Surrogate-model predictions

formula, symmetry, case, theory, result
wurtzite GaN, -, Ca_Ga-La_Ga complex, estimated HSE06, reaction energy gain for Ca_Ga(-1) + La_Ga(0) → Ca_Ga–La_Ga(-1) -0.03 eV
alpha-quartz SiO2, P3221, S_O-N_i pair, ML-estimated HSE06, Fermi-level-dependent binding energy at mid-gap 0.66 eV
rutile SnO2, -, nearest-neighbor pair of a H interstitial and an As atom occupying a Sn site, estimated HSE06, neutral-state association energy 1.33 eV
diamond-cubic Ge, -, interstitial Fe immediately neighbouring the Te-on-Ge substitution, estimated HSE06, binding energy at E_F = mid-gap -0.04 eV
o-HfO2, Pca21, Al replacing a Hf atom next to a Hf vacancy, estimated HSE06, complex binding energy for total charge 0 1.16 eV
bixbyite In2O3, -, Zn atom occupying an In site paired with a Li interstitial, ML-estimated HSE06, binding energy of the complex formed via Zn_In(0) + Li_i(+1) → Zn_In–Li_i(+1) 0.39 eV
m-ZrO2, -, single Na interstitial paired with substitutional Cl on the O site at nearest-neighbour distance, ML-predicted HSE06, fixed-charge binding energy (q = 0) 0.54 eV
4H-SiC, -, Sc_Si-K_i complex, ML-HSE06, pair binding energy (Sc_Si(-1) + K_i(+1) → Sc_Si–K_i(0)) 0.81 eV
"SiGe, ordered as zinc blende (the real alloy is random)", -, first-neighbour pair formed by an extra Co atom between lattice sites and one B atom in place of a host Si atom, estimated HSE06, binding energy of the 0 complex 0.5 eV
zinc-blende GaAs, -, Be_Ga-C_i complex, estimated HSE06, binding energy (positive if they attract) (Be_Ga(-1) + C_i(+1) → Be_Ga–C_i(0)) 0.96 eV
C, Fd-3m, 1NN complex of a single Mn interstitial with the As_C substitutional defect, ML-HSE06, charge-conserving binding energy for As_C(0) + Mn_i(-1) → As_C–Mn_i(-1) 2.24 eV
wurtzite AlN, -, B-on-Al substitution as a nearest neighbour of In occupying one Al site, ML-estimated HSE06, binding energy at E_F = mid-gap 0.18 eV
β-Ga2O3, -, Y on Ga's site next to interstitial C, ML-estimated HSE06, "binding energy, neutral complex from neutral partners 0.29 eV"
rhombohedral LaAlO3, -, Hf on the La sublattice paired with In occupying one La site at nearest-neighbour distance, estimated HSE06, charge-conserving binding energy for Hf_La(0) + In_La(0) + e⁻ → Hf_La–In_La(-1) 0.15 eV
HfZrO4, Pc, "Ti_Hf substitution next to a Li atom at an interstitial site, an ordered alloy", estimated HSE06, neutral complex dissociation energy 2.2 eV
α-Al2O3, -, "complex of Te at an O site and an extra, interstitial H atom", ML-HSE06, pair binding energy at total charge -1 0.35 eV
sphalerite ZnTe, -, interstitial H beside Sc at a Zn site, estimated HSE06, energy released by the reaction Sc_Zn(+1) + H_i(-1) → Sc_Zn–H_i(0) 0.77 eV
zincite (ZnO), -, Mg substituting for Zn next to Zr occupying one Zn site, surrogate HSE06, Fermi-level-dependent binding energy at the valence band's top 0.02 eV
hexagonal La2O3, -, Sb_La-Sc_La complex, surrogate HSE06, charge-conserving binding energy for Sb_La(-2) + Sc_La(0) → Sb_La–Sc_La(-2) 0.26 eV
InGaZnO4, P2/m, "single In vacancy as a nearest neighbour of Ta on the Zn sublattice, an ordered alloy", ML-predicted HSE06, neutral binding energy 6.99 eV
zinc-blende GaP, -, Be on Ga's site next to interstitial Na, ML-estimated HSE06, binding energy (positive if they attract) (Fermi level at the valence band's top) 0.49 eV
tungstenite (WS2), P63/mmc, "molybdenum in place of one tungsten atom next to an extra, interstitial copper atom", ML-estimated HSE06, binding energy (positive if they attract) (Fermi level at the valence band's top) -0.01 eV
silicon, -, vacancy of Si next to interstitial C, estimated HSE06, binding energy (positive if they attract) (v_Si(0) + C_i(+1) → v_Si–C_i(+1)) 3.17 eV
rutile GeO2, -, complex of a Cl_i interstitial and a Cl_i interstitial, ML-estimated HSE06, binding energy of the pair in charge state -2 0.74 eV